| Crystal | Space group | System | Functional | Energy of occupied surface states above the valence band maximum [eV] |
|---|---|---|---|---|
| Ca2GeTe3(101) surface | Immm | - | ML-r2SCAN | 0.163 |
| RaGeMoO6(11-20) surface | P312 | - | ML-r2SCAN | 0.405 |
| Ca3Sn2(211) surface | Ia-3 | - | ML-r2SCAN | 0.197 |
| ZnNiTcO4(110) surface | C222_1 | - | ML-r2SCAN+U | 0.280 |
| Pb2GaTaO6 | P63/mmc | (10-10) surface | ML-r2SCAN | 0.153 |
| PbCdF4(113) surface | P4/mmm | - | ML-r2SCAN+rVV10 | 0.174 |
| SrLa2O4(110) surface | Fd-3m | - | ML-r2SCAN+U | 0.60 |
| GdBiO3 | Pnma | (010) surface | ML-r2SCAN+U | 0.148 |
| ScNbO4 | C2/m | (20-1) surface | ML-r2SCAN | 0.400 |
| AuPO4 | C2/c | (10-1) surface | ML-r2SCAN | 0.208 |
| MgSn2B2O8(001) surface | Pnma | - | ML-r2SCAN | 0.71 |
| LaHfTaO6(0001) surface | P-31c | - | ML-r2SCAN | 0.195 |
| Ca7Zr(BO3)6(11-20) surface | R-3 | - | ML-r2SCAN | 0.341 |
| Mg3SiO5(101) surface | P4/nmm | - | ML-r2SCAN | 0.368 |
| CaO2(100) surface | Pa-3 | - | ML-r2SCAN | 0.317 |
| Mn4P6ON12(110) surface | I-43m | - | ML-r2SCAN | 0.69 |